Estimated by a model fitted to DFT

Compound, Functional, Remark, Result
NbSb2(001) grown on Tm(0001), estimated r²SCAN+rVV10, -, work of separation per unit area 3.27 J m-2
Au(111) grown on Sr2SnS4(010), estimated r²SCAN+rVV10, this method failed a lab check: work of separation, work of separation per unit area 0.62 J m-2
Nb3Si2(111) grown on monoclinic MoO2(010), estimated r²SCAN+rVV10, -, work of separation per unit area 2.65 J m-2
P-4m2 Si3Ge(210) [diamond structure (310)] on P42/mnm GeO2(100), estimated r²SCAN+rVV10, -, work of separation per unit area 1.18 J m-2
CoPt(101) grown on BaO(100), estimated r²SCAN+rVV10, this method failed a lab check: work of separation, work of separation per unit area 0.89 J m-2
W2B(101) grown on CdCN2(01-12), estimated r²SCAN+rVV10, this method failed a lab check: work of separation, work of separation per unit area 2.14 J m-2
Ta2Ni(110) grown on cubic C(111), estimated r²SCAN+rVV10, this method failed a lab check: work of separation, work of separation per unit area 6.97 J m-2
ZrB2(0001) grown on hexagonal GaN(11-20), estimated r²SCAN+rVV10, this method failed a lab check: work of separation, work of separation per unit area 3.46 J m-2
Sc2C(01-11) grown on Hf2Ge(101), estimated r²SCAN+rVV10, -, work of separation per unit area 2.56 J m-2
P21/c Co2Al9(001) on Pnnm FeAs2(010), estimated r²SCAN+rVV10, this method failed a lab check: work of separation, work of separation per unit area 2.12 J m-2
ThRh3(110) grown on ThOS(001), estimated r²SCAN+rVV10, this method failed a lab check: work of separation, work of separation per unit area 2.23 J m-2
Ti3AlC(110) grown on AgInS2(110), estimated r²SCAN+rVV10, this method failed a lab check: work of separation, work of separation per unit area 3.31 J m-2
Pm-3m LuMg(111) on F-43m YNiSb(100), estimated r²SCAN+rVV10, this method failed a lab check: work of separation, work of separation per unit area 2.39 J m-2
BaMoO3(100) grown on Co2MnSi(110), estimated r²SCAN+rVV10, -, work of separation per unit area 2.18 J m-2
MnGa(001) grown on cubic GaN(100), estimated r²SCAN+rVV10, this method failed a lab check: work of separation, work of separation per unit area 4.19 J m-2
GeSe(100) grown on Tl2O(0001), estimated r²SCAN+rVV10, -, work of separation per unit area 0.4 J m-2
LaSb(100) grown on Cs2PbCl6(100), estimated r²SCAN+rVV10, this method failed a lab check: work of separation, work of separation per unit area 0.23 J m-2
Na(110)–Y2Si2O7(111) interface, estimated r²SCAN+rVV10, this method failed a lab check: a work of adhesion's change between two substrates, interface separation energy 0.68 J m-2
I4/mmm ZrH2(101) on P-62m TaN(11-20), estimated r²SCAN+rVV10, -, work of separation per unit area 2.96 J m-2
HfGe2(010) grown on InTe(110), estimated r²SCAN+rVV10, -, work of separation per unit area 1.33 J m-2
BaMoO3(111) grown on YPd3(111), estimated r²SCAN+rVV10, -, work of separation per unit area 3.29 J m-2
α-W(110) grown on LaGaO3(100), estimated r²SCAN+rVV10, this method failed a lab check: work of separation, work of separation per unit area 2.4 J m-2
V(110)–O-terminated PtCoO2(0001) interface, estimated r²SCAN+rVV10, "this method has passed no lab check, and failed one on pairs that react", interface separation energy 6.21 J m-2
ZrTe(10-11) grown on BaZrO3(110), estimated r²SCAN+rVV10, this method failed a lab check: work of separation, work of separation per unit area 1.62 J m-2
Im-3m W(110) on Pnnm OsSb2(010), estimated r²SCAN+rVV10, this method failed a lab check: work of separation, work of separation per unit area 3.19 J m-2
ErSb(100) grown on Zr5Te4(110), estimated r²SCAN+rVV10, -, work of separation per unit area 0.83 J m-2
Ir(111)–Ni2Si(210) interface, estimated r²SCAN+rVV10, "this method has passed no lab check, and failed one on pairs that react", interface separation energy 4.37 J m-2
TiIr3(111) grown on Pt3Ge(101), estimated r²SCAN+rVV10, -, work of separation per unit area 4.69 J m-2
Ni(111)–BaO(110) interface, estimated r²SCAN+rVV10, this method failed a lab check: a work of adhesion's change between two substrates, interface separation energy 1.28 J m-2
TiAl(001) grown on LuS(100), estimated r²SCAN+rVV10, -, work of separation per unit area 2.3 J m-2
YCu5(0001) grown on Na(111), estimated r²SCAN+rVV10, -, work of separation per unit area 1.36 J m-2
LaGa2(0001) grown on Li2CeP2(0001), estimated r²SCAN+rVV10, this method failed a lab check: work of separation, work of separation per unit area 2.04 J m-2